Estimates for ideal, clean interfaces

compound  functional  remark  work of separation [J/m²]
rhombohedral ZnTiO₃(0001)/orthorhombic SnS(100)  ML-predicted r²SCAN+rVV10  -  0.61
NaTl-type LiGa(110)/rock-salt GdSb(100)  ML-predicted r²SCAN+rVV10  -  1.28
orthorhombic In₄Te₃(010)/monoclinic InTaO₄(110)  ML-predicted r²SCAN+rVV10  -  0.62
L21 Co₂FeAl(110)/orthorhombic LaGaO₃(001)  ML-predicted r²SCAN+rVV10  this method failed a lab check: work of separation  1.49